Machine-learning estimates, not calculations

4H-SiC, nearest-neighbour pair of In occupying one Si site and O substituting for C by ML-estimated HSE06 (remark: shallow levels aren't counted) => 0/-1 charge-state transition energy above the VBM 2.77 eV
2H-AlN, nearest-neighbor pair of an extra, interstitial O atom and Sn at an Al site by estimated HSE06 => binding energy at E_F = mid-gap 0.79 eV
monoclinic ZrO2, N substituting for O next to S replacing an O atom by surrogate HSE06 => complex binding energy for total charge -1 0.07 eV
c-Si, Au on Si's site next to interstitial Ni by ML-HSE06 => Fermi-level-dependent binding energy at the valence band's top 0.64 eV
germanium, Cr at an interstitial site paired with substitutional Bi on the Ge site at nearest-neighbour distance by ML-estimated HSE06 => defect-pair binding energy for Bi_Ge(+1) + Cr_i(0) + e⁻ → Bi_Ge–Cr_i(0) 0.21 eV
HfZrO4 [Pc], vacancy left by a missing O atom directly beside a single Zr atom replacing O, an ordered alloy by ML-HSE06 => association energy for Zr_O(-1) + v_O(0) → Zr_O–v_O(-1) 1.21 eV
alpha-Al2O3 [R-3c], nearest-neighbor pair of a N_i interstitial and an extra, interstitial Cu atom by ML-HSE06 (remark: shallow levels aren't counted) => transition level above valence band (+2/+1) 2.56 eV
SnO, diffusing Ge interstitials, q = 0, tetragonal by ML-predicted HSE06 => migration enthalpy 0.8 eV
Si2N2O [Cmc21], interstitial Pd atom [+2], orthorhombic by estimated r2SCAN => activation energy for migration 0.67 eV
wurtzite ZnO, C_Zn-N_O complex by ML-HSE06 => binding energy for all-neutral constituents 3.2 eV
hexagonal BN, nearest-neighbor pair of an O_i interstitial and Cu replacing a B atom by surrogate HSE06 => binding energy (positive if they attract) (between neutral defects) 1.66 eV
wurtzite GaN, Sr substituting for Ga next to S at a site normally held by N by estimated HSE06 => binding energy (positive if they attract) (between neutral defects) 2.95 eV
rutile GeO2, Be on the Ge sublattice directly beside Ca occupying one Ge site by ML-HSE06 => fixed-charge binding energy (q = +1) 1.99 eV
Y2O3, As substituting Y and migrating via a Y vacancy with charge -1, bixbyite by ML-predicted r2SCAN => hopping barrier for long-range diffusion 2.78 eV
ZnTe [F-43m], Lu_int in the +3 charge state, zinc-blende by ML-HSE06 => activation energy for migration 1.38 eV
beta-Ga2O3 [C2/m], nearest-neighbour configuration of Ta occupying one Ga site and one Co atom in an interstitial position by ML-estimated HSE06 => Fermi-level-dependent binding energy at the conduction band's bottom 0.18 eV
HfO2 [Pca21], Ag migration by the interstitial mechanism, polar orthorhombic, charge +2 by ML-HSE06 => activation energy for migration 1.76 eV
zinc-blende ZnS, empty Zn lattice site and substitutional F on the S site side by side by ML-predicted HSE06 => binding energy (attraction positive) for F_S(+1) + v_Zn(-2) → F_S–v_Zn(-1) 1.81 eV
HfSiO4, P substituting O and migrating via a O vacancy with charge +1, zircon-type by ML-predicted r2SCAN => migration barrier 2.43 eV
ZrN [Fm-3m], P_N + V_N complex, rock-salt by surrogate r2SCAN => hopping barrier for long-range diffusion 4.07 eV
zinc-blende CdTe, 1NN complex of the Mo_Cd substitutional defect with a single Na atom replacing Cd by surrogate HSE06 => binding energy for all-neutral constituents 1.1 eV
rhombohedral LaAlO3 [R-3c], Ga substituting for La next to interstitial Ni by ML-estimated HSE06 (remark: shallow levels aren't counted) => +4/+3 charge-state transition energy above the VBM 0.94 eV
Cu2O [Pn-3m], Na on Cu's site next to Y on Cu's site by estimated HSE06 => binding energy (positive if they attract) (Na_Cu(0) + Y_Cu(+1) → Na_Cu–Y_Cu(+1)) 0.18 eV
β-Si3N4, first-neighbour pair formed by Na on the Si sublattice and Mn on the Si sublattice by ML-HSE06 (remark: shallow levels aren't counted) => -1/-2 ionization level above the VBM 2.05 eV
CuAu-I ordered InGaAs2, C_As-Ti_In complex, an ordered alloy by surrogate HSE06 => pair binding energy (C_As(-1) + Ti_In(+1) → C_As–Ti_In(0)) 0.28 eV
zinc-blende GaP, As on Ga's site next to a vacancy of P by surrogate HSE06 (remark: shallow levels aren't counted) => (+2/+1) level measured from the valence band maximum 0.37 eV
diamond (C), complex of arsenic substituting for carbon and a chromium atom at an interstitial site by ML-predicted HSE06 (remark: shallow levels aren't counted) => +3/+2 thermodynamic level (from VBM) 0.65 eV
CaF2 [Fm-3m], nearest-neighbour configuration of the C interstitial and substitutional Hf on the Ca site by estimated HSE06 => binding energy of the +1 complex 2.04 eV
cubic Sc2O3 [Ia-3], Ga occupying one Sc site directly beside the Re-on-Sc substitution by estimated HSE06 (remark: shallow levels aren't counted) => transition level for +1/0 relative to the VBM 4.22 eV
bixbyite In2O3 [Ia-3], first-neighbour pair formed by one C atom in place of a host O atom and the Cl-on-O substitution by ML-HSE06 => energy lowering upon pairing, C_O(+2) + Cl_O(+1) + 3 e⁻ → C_O–Cl_O(0) 0.11 eV
InGaZnO4 [P2/m], Ba_Ga-Be_Ga complex, an ordered alloy by ML-predicted HSE06 (remark: shallow levels aren't counted) => energy of the -1/-2 transition below the conduction band bottom 1.08 eV
ZnSe [F-43m], vacancy-assisted Sb on Zn sites (with V_Zn) with charge -2, zinc-blende by ML-HSE06 => migration barrier 1.52 eV